We used a machine-learned model to estimate what the named method would give for every value below; these are not calculations or measurements. Some random noise has been added.

Based on ML-predicted HSE06, the binding energy (positive if they attract) (between neutral defects) for the indium-boron pair (In(Si)–Bᵢ) in zinc-blende SiGe (#216, an ordered alloy) is estimated at 1.20 eV.
Within ML-predicted HSE06, the E_bind for neutral defects (> 0 is attractive) for a complex of Cr at the Si position and Cr at the Si position in zinc-blende Si0.5Ge0.5 (F-43m, an ordered alloy) comes to 0.3 eV.
Note on the vacancy-dopant cluster As2V in diamond-cubic Ge (Fd-3m) after capturing the Cr_i defect (remark: all defects neutral): incremental interstitial binding energy with ML-predicted HSE06 is 2.9 eV.
Result for a W–Si defect pair (W_i–Si_Ge) in α-germanium, ML-predicted HSE06 level, binding energy of the complex (positive means attraction) for neutral pair from neutral constituents: 0.56 eV.
Result for the titanium–manganese complex (Ti_i–Mn_i) in silicon, ML-predicted HSE06 level, association energy for neutral defects (isolated defects minus complex): about 1.1 eV.
The capture energy (drop in energy on adding one neutral interstitial to the neutral cluster) obtained with ML-predicted HSE06 for the Li_i defect trapped by a dopant-vacancy complex of composition C4V in diamond-cubic Ge (Fd-3m) is about 2.6 eV.
According to ML-predicted HSE06, the incremental interstitial binding energy for interstitial Mn bound to the In2V complex in diamond-cubic Ge (No. 227) (remark: all defects neutral) equals about 2.10 eV.
